Rough figures, taken from calculations and perturbed at random.

Estimated metastable transition level above valence band (-1/-2) for a vacancy–N defect pair (V_Sc–N_O) in cubic Sc2O3 (Ia-3) (approximate r2SCAN): 2.7 eV.
In approximate r2SCAN, the metastable transition level above valence band (-5/-6) associated with Ga on Hf's site next to W on Hf's site in HfZrO4 (Pc, an ordered alloy) (remark: a level of Ga_Hf–W_Hf may be missing) is 4.7 eV.
Method: approximate r2SCAN; property: metastable transition level above valence band (0/-1); structure: interstitial O next to interstitial O in InGaZnO4 (P2/m, an ordered alloy); value: about 1.65 eV.
The predicted metastable transition level above valence band (+1/0) for a Cu–Hf defect pair (Cu_i–Hf_Si) in quartz (SiO2) (P3221), using approximate HSE06, is about 5.98 eV.
For the metastable transition level above valence band (+4/+3) of Al on Ga's site next to C on O's site in beta-Ga2O3 (C2/m) (remark: Al_Ga–C_O(+4) has rearranged away from the named sites), approximate PBE0 yields 2.6 eV.
Note that the approximate r2SCAN metastable transition level above valence band (+5/+4) for C on O's site next to C on O's site in monoclinic HfO2 (P21/c) (remark: C_O–C_O(+4) has rearranged away from the named sites; a level of C_O–C_O may be missing) is about 0.41 eV.
Note on a Cu interstitial defect in sapphire (Al2O3): metastable transition level above valence band (+1/0) with approximate PBE0 is 7.45 eV.
Entry for a Sr–Sc defect pair (Sr_Hf–Sc_Hf) in HfZrO4 (Pc, an ordered alloy): approximate r2SCAN metastable transition level above valence band (-2/-3) = 0.39 eV.
Going by approximate r2SCAN, the metastable transition level above valence band (0/-1) for an O–O defect pair (O_i–O_i) in HfO2 (Pca21) should be 2.2 eV.
For an O–N defect pair (O_i–N_C) in 4H-SiC, the metastable transition level above valence band (0/-1) expected from approximate HSE06 is about 0.59 eV.
Evaluating the metastable transition level above valence band (+5/+4) for C on O's site next to Zr on Hf's site in monoclinic HfO2 (P21/c) with approximate HSE06 gives about 1.28 eV.
